# ML estimates for real and hypothetical materials

| formula | symmetry | theory | optical anisotropy Δn |
|---|---|---|---|
| Sr5OS4 | I4 | ML-r2SCAN and r2SCAN+rVV10 | 0.004 |
| AgMg2LaS4 | I-42m | ML-HSEsol, of the electrons alone, at long wavelengths | 0.050 |
| LiNi2PO4 | No. 36 | ML-r²SCAN | 0.088 |
| VMnBaF6 | No. 163 | ML-r2SCAN+U and HSE06 | 0.010 |
| P2PuO7 | No. 2 | ML-r²SCAN | 0.091 |
| Lu4Si3O12 | No. 2 | ML-r²SCAN | 0.030 |
| HfSnCd2P4 | No. 82 | ML-r2SCAN, of the electrons alone, at long wavelengths | 0.037 |
| WLaO4F | No. 12 | ML-HSE06 | 0.056 |